Surrogate-model predictions

surrogate HSE06 gives a complex of substitutional Al on the B sublattice and Ti replacing a B atom in h-BN (space group P63/mmc) (remark: shallow levels aren't counted) a E(0/-1) − E_VBM of 4.27 eV.
estimated HSE06 predicts that interstitial C in charge state 0 in rutile SnO2 has a migration energy of 1.57 eV.